Estimated by a model fitted to DFT

According to estimated HSE06, F on Se's site next to Te on Se's site in 2H-WSe2 (P63/mmc) has a binding energy (positive if they attract) (F_Se(-1) + Te_Se(0) → F_Se–Te_Se(-1)) of 0.34 eV. According to ML-estimated HSE06, the (F_Si + K_i) complex in silicon has a binding energy (positive if they attract) (F_Si(-1) + K_i(+1) + e⁻ → F_Si–K_i(-1)) of 1.54 eV.